Surrogate-model predictions

[ML-HSE06] α-Al2O3, Si_Al-C_i pair (remark: shallow levels aren't counted): -1/-2 charge-state transition energy above the VBM = 6.78 eV
[surrogate HSE06] 4H-SiC, nearest-neighbour pair of the B_C substitutional defect and one Mg atom in place of a host Si atom (remark: shallow levels aren't counted): E(0/-1) − E_VBM = 0.86 eV
[surrogate HSE06] monoclinic HfO2, Si_O-Sr_Hf pair (remark: shallow levels aren't counted): position of the +2/0 level above the VBM = 3.19 eV
[surrogate HSE06] zinc-blende GaAs [F-43m], K_Ga-S_As pair (remark: shallow levels aren't counted): ε(+1/0) referenced to the valence band edge = 0.16 eV
[ML-estimated HSE06] wurtzite BeO, Nb on Be's site next to a vacancy of O (remark: shallow levels aren't counted): E(+4/+3) − E_VBM = 1.59 eV
[estimated HSE06] wurtzite AlN, substitutional S on the N site next to the As-on-N substitution (remark: shallow levels aren't counted): +3/+2 thermodynamic level (from VBM) = 0.33 eV
[ML-predicted HSE06] hexagonal La2O3, one Ni atom in an interstitial position as a nearest neighbour of Be at a site normally held by La (remark: shallow levels aren't counted): transition level above valence band (+2/+1) = 1.13 eV
[ML-estimated HSE06] bulk hexagonal BN, Hf at a B site paired with Zr on the B site (remark: shallow levels aren't counted): ε(-1/-2) above the valence band maximum = 5.27 eV
[ML-estimated HSE06 hybrid DFT] aluminum arsenide, indium incorporated on the aluminum sublattice paired with interstitial vanadium (remark: shallow levels aren't counted): transition level ε(2+/1+) measured from the VBM = 0.68 eV
[surrogate HSE06] silicon, N at a site normally held by Si and substitutional Ta on the Si site side by side (remark: shallow levels aren't counted): thermodynamic +1/0 level above the valence band = 0.05 eV
[estimated HSE06] 2H-MoS2 [P63/mmc], substitutional Cu on the Mo site next to Hf substituting for Mo (remark: shallow levels aren't counted): (-1/-2) level measured from the valence band maximum = 0.62 eV
[ML-predicted HSE06] monoclinic ZrO2, nearest-neighbor pair of Fe replacing a Zr atom and Fe in place of one Zr atom (remark: shallow levels aren't counted): E(-2/-3) − E_VBM = 3.61 eV